# Estimates from a network trained on simulations for materials that may not exist

Within ML-r2SCAN+rVV10, Ti-ended 211 MAX-type Ti2SnC(0001) covered by Fe(110) (remark: this method failed a lab check) is found to have an interfacial work of separation of 4.76 J m-2.
Within ML-r2SCAN+rVV10, CaTiO3(100) on top of Na2O(110) (remark: this method failed a lab check) is found to have an interfacial work of separation of 1.40 J m-2.
Within ML-r²SCAN, the (001) surface of tetragonal RuSiSm (P4/nmm) is found to have a work function φ of 2.49 eV.
monoclinic Ca2O6ScTa (P21/m) was studied in ML-r²SCAN (remark: without LO-TO splitting), where its highest optical phonon frequency at Γ equals 837 cm⁻¹.
Within ML-r²SCAN, the (112) surface of Zr2RuAg2 (I4/mmm) is found to have a work function φ of 3.72 eV.
Within ML-r²SCAN, a neutral Zn vacancy in SrZnF4 (I41/a) (Zn-rich) is found to have a formation energy of 9.27 eV.
crystalline Zr3Pb on amorphous HfSiO4 was studied in ML-r²SCAN (remark: a learned potential made the glass), where its work of adhesion Wad for rigid separation equals 2.32 J m-2.
Within ML-r2SCAN+rVV10, In-Lu-O glass (cation ratio In:Lu = 95:5) (remark: a learned potential made the glass) is found to have a Young's modulus E of 110 GPa.
Within ML-r²SCAN, Ir3Sb in contact with a-Al2O3 (remark: a learned potential made the glass; this method failed a lab check) is found to have an effective metal work function of 4.84 eV.
amorphous Al31Fe53B16 was studied in ML-r²SCAN (remark: a learned potential made the glass), where its mass density ρm equals 5.63 g/cm3.
rhombohedral Au2GeIr2Sn7 (R3) was studied in ML-r²SCAN, where its bulk modulus B0 equals 94 GPa.
the GaAsSb (62.5% Sb)/MgSSe (75% Se) interface, pseudomorphic on ZnS0.25Te0.75(110) was studied in ML-HSE06 + SOC (remark: this method failed a lab check), where its valence band offset ΔEv (positive if lower in the second layer) equals 2.46 eV.